These calculated values have been blurred a little, so none is exact.

System: tetragonal NbP(103) grown on hexagonal Zr5Al3C(10-11); functional: approximate r²SCAN+rVV10; work of separation per unit area: about 3.2 J/m^2.
Approximate r²SCAN+rVV10 predicts the interface separation energy for Na(110) on NiSi(210) (MnP structure) to be 1.6 J/m^2.
Note that the approximate r²SCAN+rVV10 work of separation per unit area for P63/mmc Sr(10-11) on P-4m2 Si3Ge(210) [diamond structure (310)] (remark: this method failed a lab check: work of separation) is 2.32 J/m^2.
We report the approximate r²SCAN+rVV10 interface separation energy for Pt3Sn(111) on corundum-type Ga2O3(0001) (remark: this method failed a lab check: a work of adhesion's change between two substrates) as about 1.6 J/m^2.
In this work, the interface separation energy for In(101) on B-terminated AlB2(10−14) at the approximate r²SCAN+rVV10 level is about 1.64 J/m^2.
We consider hexagonal MoSe2(0001) grown on rhombohedral AlF3(10-11), for which the approximate r²SCAN+rVV10 work of separation per unit area is 0.13 J/m^2.
For the work of separation per unit area for P3121 GeO2(10-11) on Aea2 Si2CN4(100), the approximate r²SCAN+rVV10 value is about 3.71 J/m^2.
Note on orthorhombic PdSe2(001) grown on orthorhombic HfGeTe4(010): work of separation per unit area with approximate r²SCAN+rVV10 is 0.3 J/m^2.
With exchange and correlation described by approximate r²SCAN+rVV10, the work of separation per unit area for I4/mmm MoSi2(001) on Im-3m Nb(110) is about 3.99 J/m^2.
With exchange and correlation described by approximate r²SCAN+rVV10, the work of separation per unit area for Fd-3m Si(111) on Pnma YF3(101) is 0.7 J/m^2.
We report the approximate r²SCAN+rVV10 work of separation per unit area for hexagonal Nb5N6(0001) grown on trigonal Ti6O(0001) as 4.8 J/m^2.
Density functional theory with approximate r²SCAN+rVV10 puts the work of separation per unit area for β-BaO2H2(001) grown on triclinic HfZrO4(101) [baddeleyite (-101)] at about 1.45 J/m^2.
Approximate r²SCAN+rVV10 work of separation per unit area for R3m InSe(0001) on P6322 BaAl2O4(0001): 0.10 J/m^2.
Within the approximate r²SCAN+rVV10 approximation, the interface separation energy for Ti(0001) on ZrSiO4(101) (remark: this method failed its lab check) takes the value about 2.8 J/m^2.
If you need the interface separation energy for Pb(111) on TiSi-ended Ti5Si3(0001) (Mn5Si3 structure), approximate r²SCAN+rVV10 gives about 2.2 J/m^2.
